Crystal	Symmetry	Functional	Predicted band gap [eV]
NaBaAlWO₆	P4/nmm, no. 129	ML-DFT-r2SCAN	2.78